Estimates, from a fitted model

Columns: ML-estimated fundamental band gap [eV]; ML-estimated volume per atom [Å³]
dysprosium gadolinium rubidium sulfide Dy₀.₁Gd₀.₉RbS₂ 3.7 27.7
Sr2Cu3Se2 2.1 22.0
CuGaSTe [#122] 1.8 22.6
HfS₁.₄O₀.₆ [#164] 2.7 18.24
GaAs₀.₆₃P₀.₃₇ 1.9 21.7
MoO2.7F0.3 2.7 13.16
Ga₂S₄Sn₂Te 1.8 25.1
MgAg2SiO4 2.9 12.80
Bi₂Ge₂Mn₃O₉ 2.6 13.59
Ag₂GeMgS₄ 2.7 22.1
In₀.₁₆Ga₀.₈₄NO₀.₀₅₂ 2.7 11.99
Tl2SnAs1.88In0.12Se6 1.1 27.9
In0.04Ga0.96N 3.1 11.66
sodium rhodium carbide Na₂RhC₂ [#164] 1.4 17.75
rubidium potassium cerium sulfide Rb₀.₉₅K₀.₀₅CeS₂ 2.6 29.9
O₈Sb₅Tl 2.8 17.84
ISTl 2.0 32.9
Nd-Ni-Bi compound NdNiBi 0.05 23.4
Cu₁.₉Li₀.₁GeS₃ 1.7 18.64
lithium bismuth selenide LiBiSe₂ 0.21 24.1
OsAsSe 1.0 17.49
sodium niobium silver oxide Na₀.₂₅NbAg₄.₇₅O₅ 2.2 14.64
Fe2Ge0.08Te0.92O6 2.5 10.69
Ta0.5CsNb0.5F6 6.2 18.22
holmium selenide HoSe₃ 1.0 23.8
In₃RhTe₄ 0.78 30.8
indium molybdenum oxide In₁.₉₇Mo₀.₀₃O₃ 3.2 12.81
V₀.₉As₀.₁Cl₃ 2.0 23.6
CsF₀.₈H₀.₂ 7.0 28.4
Ag2Dy2Hf3O10 3.6 13.29
Ba₃Er₂P₄S₁₃.₆Se₂.₄ 2.9 25.1
calcium hafnium tin oxide CaHf₀.₇₅Sn₀.₂₅O₃ 5.3 12.72